At the ML-r2SCAN meta-GGA level, trigonal In3GaFe2Cu6 (P31m) shows a R(450 nm) of 59.4 %.
At the ML-r2SCAN+U level, monoclinic ZrTeO4 (C2/c) shows a volume of 13.0 A^3/atom.
According to ML-r2SCAN+rVV10, CuPd(110) on N-ended TaN(10−12) (tungsten carbide structure) (remark: this method failed a lab check) has a Young's contact angle of 84 degrees.
At the ML-r2SCAN+rVV10 level, monoclinic SrCaAlHgSb2As (P21/c) shows a ΔE to next CB of 0.07 eV.
At the ML-r2SCAN meta-GGA level, trigonal SrSi8Al6 (P-3) shows a root-mean-square Fermi velocity of 5.26 ×10⁵ m/s.
According to ML-r2SCAN meta-GGA, CaRuNi4Si2 (P4/mmm) has a bulk modulus −V(∂P/∂V) of 139 GPa.
At the ML-r2SCAN meta-GGA level, tetragonal Ta2MnCrPt12Rh (P4/mmm) shows a plasma frequency along the direction where it is lowest of 2.47 eV.
At the ML-r2SCAN+rVV10 level, a film of Mn3Ga (100) on HoTl (110) shows a shortest interatomic distance across the interface of 2.79 Å.
According to ML-r2SCAN+rVV10, a film of B4C (010) on La2Hf2O7 (110) has a shortest interatomic distance across the interface of 1.41 Å.
At the ML-r2SCAN+rVV10 level, orthorhombic BiCl3 (Pnma) shows a ΔE to next CB of 0.00 eV.
According to ML-r2SCAN meta-GGA, monoclinic Li2SbLa3O8 (P21/c) has a valence-band separation E_v1 − E_v2 of 0.002 eV.
According to ML-r2SCAN+U and HSE06, AgAuAl2O4 (P-6m2) has a birefringence of 0.349.
At the ML-r2SCAN+SOC level, Tl2ZrAs2O6 (P-3m1) shows a coefficient α of the SOC-induced valence-band spin splitting of 0.0000 eV Å.
At the ML-r2SCAN+rVV10 level, monoclinic Ag4SbTe2 (C2) shows an ε_2 at 3 eV excluding the intraband (Drude) term of 13.6.
At the ML-r2SCAN+rVV10 level, hexagonal Ba5Sb3 (P63/mcm) shows a longitudinal sound velocity of 3.15 km/s.
At the ML-r2SCAN meta-GGA level, tetragonal Ca2WCo4As3 (P-4m2) shows an abs. cross section per particle volume (small sphere in water, 400–700 nm) of 14.7 μm²/μm³.